At 300 K, BaSr2As2 has an ML-estimated shear sound velocity of 2.1 km s⁻¹.